{"formula": "Mg2HgZnSe4", "sg": "#121", "case": "N_i, in the growth that favours it most", "xc": "ML-r2SCAN+rVV10 with HSE06 band edges", "remark": "further charges may be stable", "formation energy (E_F = E_g/2) [eV]": 4.16}
{"formula": "LiTaCoIn", "sg": "#216", "case": "(110) surface", "xc": "ML-r2SCAN+rVV10", "ionization energy [eV]": 4.01}
{"formula": "Sr3AlF9", "sg": "#62", "case": "Al_i", "xc": "ML-r2SCAN with HSE06 band edges", "remark": "further charges may be stable", "acceptor level (0/−) above E_v [eV]": 7.80}
{"formula": "gallium phosphide (110)/lutetium niobate (010) junction", "xc": "ML-r2SCAN+rVV10 with HSE06 band edges", "valence-band offset (film minus the substrate) [eV]": 3.50}
{"formula": "La2Ti4CoNiBi6", "sg": "P-1", "xc": "ML-r²SCAN", "bulk modulus [GPa]": 70}
{"formula": "CaAgCuCl4", "sg": "#62", "xc": "ML-r²SCAN", "estimated bandgap energy [eV]": 2.32}
{"formula": "Na3MoO4(IO3)", "sg": "P-1", "xc": "ML-r²SCAN", "estimated bandgap energy [eV]": 3.84}
{"formula": "SrPd2InY", "sg": "#129", "xc": "ML-r²SCAN", "plasma frequency ω_p [eV]": 3.68}